# A fitted model's guesses for real and hypothetical materials (not first-principles results)

Crystal & Theory & Valence offset (film less substrate) [eV] \\
\hline
Sr3Sn2O7 (100)/BP (110) stack & ML-r2SCAN+rVV10 with HSE06 band edges & -1.5 \\
SrTiO3 (100)/CsH (100) stack & ML-r2SCAN+rVV10 with HSE06 band edges & -1.1 \\
C2/c CaAl4O7(110) on Pnma PbCl2(101), fit 3 & ML-r2SCAN+rVV10 with HSE06 band edges & -0.1 \\
CaO (100)/CdTe (100) stack, fit 2 & ML-r2SCAN+rVV10 with HSE06 band edges & -1.6 \\
R-3m BaTiF6(11-20) on P4/nmm AgLaOS(102) & ML-r2SCAN+rVV10 with HSE06 band edges & -5.3 \\
F-43m ScAuSn(110) on Cc Cu2GeSe3(010), fit 2 & ML-r2SCAN+rVV10 with HSE06 band edges & 0.6 \\
K2PtCl4 (100)/CdSnP2 (110) stack & ML-r2SCAN+rVV10 with HSE06 band edges & -0.7 \\
R-3m Sb2Te3(0001) on I-42d CuAlSe2(110) & ML-r2SCAN+rVV10 with HSE06 band edges & 0.6 \\